Surrogate-model predictions for real and hypothetical materials (not simulated directly):

C6H14N8O4 (P21/c); ML-HSE06; estimated band gap E_g 4.5 eV
amorphous Zn52Ge27Hf21 oxide; ML-r2SCAN+rVV10 (remark: a learned potential made the glass); formation energy -2.2 eV per atom
cubic V₁₂Au₃Si (Im3̄m, No. 229); ML-r2SCAN; bulk modulus B 166 GPa
F-43m GaSb(110) on Pm-3m NdCd(110); ML-r2SCAN+rVV10 (remark: this method failed a lab check); work of separation 1.7 J m-2
CaSc₂O₄(001)/Ca₄Sb₂O(001) heterojunction, coincidence cell 2; ML-r2SCAN+rVV10 with HSE06 band edges; hole barrier from CaSc₂O₄ into Ca₄Sb₂O -3.7 eV
triclinic MnFe₆CuNi₃IrO₁₈ (P1̄, No. 2); ML-r2SCAN+U; average electron effective mass 5 m_e
solid solution of strontium in silver at a temperature of 400 K; ML-r2SCAN; Gibbs free energy of grain boundary segregation -1.0 eV
hexagonal Ta₃SnB₂ (P6₃/mmc, No. 194), (101̄0) surface; ML-r2SCAN; E_ads(H) from r2SCAN -0.6 eV
trigonal ZrVHgAl (P3̄m1, No. 164), (0001) surface; ML-r2SCAN; specific surface energy 1.0 J m-2
tetragonal MgZr₂Al₂In₂Pd (P4mm, No. 99); ML-r2SCAN; bulk modulus B 98 GPa
monoclinic La₂ScAlS₆ (P2₁/c, No. 14), (101̄) surface, from the bulk band edges; ML-HSE06; IP 6.4 eV
rhombohedral BAlP₂ (R3m, No. 160), phosphorus interstitial, at the chemical potential limit most favorable to the defect; ML-r2SCAN with HSE06 band edges (remark: further charges may be stable); defect formation energy with E_F halfway between the VBM and CBM 4.4 eV
rhombohedral LuSc₇In₂₄S₄₈ (R3, No. 146), (0001) surface; ML-r2SCAN; specific surface energy 0.4 J m-2
cubic ScRh₄Ag (F4̄3m, No. 216); ML-r2SCAN; resistivity ρ at 300 K 27 micro-ohm cm
ZrSiSe/1L WS₂ contact; ML-r2SCAN+rVV10 with HSE06 band edges (remark: this method failed a lab check); n-SBH 1.2 eV
hexagonal La₃Au₂Sb₃ (P6₃/mmc, No. 194), (0001) surface; ML-r2SCAN; *CO adsorption energy ΔE from r2SCAN -1.1 eV